Neural-network predictions for known or invented materials (not simulated directly):

ML-r2SCAN run on RbNaCdCl4 in P21/m finished: r2SCAN gap without SOC = 4.3 eV
ML-r2SCAN run on C12H9I5FeN3P3 in P2_1/m finished: r2SCAN gap without SOC = 1.6 eV